A fitted model's guesses for materials that may not exist (not calculations)

amorphous Ba41Si37Al22 oxide
functional: ML-r²SCAN
remark: a learned potential made the glass
formation energy: -3.14 eV/atom

amorphous Si62Mg38 oxynitride with 18% N
functional: ML-r²SCAN
remark: a learned potential made the glass
formation energy: -2.55 eV/atom

glassy Se0.59Ga0.26Te0.11Al0.04
functional: ML-r2SCAN+D3
remark: a learned potential made the glass
formation energy: -0.41 eV/atom

glassy Si0.95Sc0.03Y0.02O1.98
functional: ML-r²SCAN
remark: a learned potential made the glass
formation energy: -2.95 eV/atom

glassy Se0.55Ge0.24As0.21
functional: ML-r2SCAN+D3
remark: a learned potential made the glass
formation energy: -0.10 eV/atom

glassy Se0.56Ge0.38Si0.06
functional: ML-r2SCAN+D3
remark: a learned potential made the glass
formation energy: -0.20 eV/atom

glassy silicon lanthanum aluminum oxynitride (Si0.89La0.08Al0.03O1.439N0.337)
functional: ML-r²SCAN
remark: a learned potential made the glass
formation energy: -2.56 eV/atom

glassy As0.78Si0.15Ge0.07
functional: ML-r2SCAN+D3
remark: a learned potential made the glass
formation energy: -0.08 eV/atom

amorphous Ge19As24Te57
functional: ML-r2SCAN+D3
remark: a learned potential made the glass
formation energy: 0.09 eV/atom

amorphous Si56Sr28V16 oxynitride with 32% N
functional: ML-r²SCAN
remark: a learned potential made the glass
formation energy: -2.40 eV/atom

glassy Te0.48S0.24Sb0.22As0.06
functional: ML-r2SCAN+D3
remark: a learned potential made the glass
formation energy: -0.02 eV/atom

glassy silicon aluminum titanium oxynitride (Si0.69Al0.23Ti0.08O1.515N0.247)
functional: ML-r²SCAN
remark: a learned potential made the glass
formation energy: -2.65 eV/atom